Estimates for ideal, clean interfaces

Q: What does ML-estimated r2SCAN+rVV10 give for P63/mmc Cr2AlC(0001) on I-42d MgSiAs2(001) (remark: this method failed a lab check: work of separation)?
A: The separation work is 3.21 J m-2.

Q: What does ML-estimated r2SCAN+rVV10 give for Ti₂N(110)/KYS₂(0001) (remark: this method failed a lab check: work of separation)?
A: The separation work is 1.05 J m-2.

Q: What does ML-estimated r2SCAN+rVV10 give for Nb₅Se₄(110)/FePt(101)?
A: The separation work is 1.96 J m-2.

Task: estimate the ML-estimated r2SCAN+rVV10 result for Fd-3m YPt2(100) on R-3m MoB2(10-14).
Answer: separation work 2.96 J m-2

Task: estimate the ML-estimated r2SCAN+rVV10 result for Ag₂SO₄(001)/CaSnF₆(011̄2).
Answer: separation work 0.68 J m-2

Task: estimate the ML-estimated r2SCAN+rVV10 result for LiZn(110)/InGaAs₂(100) [zincblende (110)] (remark: this method failed a lab check: work of separation).
Answer: separation work 1.74 J m-2

Task: estimate the ML-estimated r2SCAN+rVV10 result for Pt(111)/Mo₅Ge₃(100).
Answer: separation work 3.63 J m-2

Q: What does ML-estimated r2SCAN+rVV10 give for SnO₂(100)/Li₂AgSb(110)?
A: The separation work is 1.47 J m-2.

Q: What does ML-estimated r2SCAN+rVV10 give for Pm-3m HoHg(111) on Pm-3m TiRu(111)?
A: The separation work is 3.61 J m-2.

Task: estimate the ML-estimated r2SCAN+rVV10 result for V-terminated VB₂(0001) (aluminium diboride structure) with a Mo(110) overlayer (remark: this method has passed no lab check, and failed one on pairs that react).
Answer: ideal work of separation (W_sep) 6.13 J m-2

Task: estimate the ML-estimated r2SCAN+rVV10 result for TaP(001)/hexagonal La(0001).
Answer: separation work 3.52 J m-2

Task: estimate the ML-estimated r2SCAN+rVV10 result for LuMg(100)/NbIr₃(100).
Answer: separation work 5.06 J m-2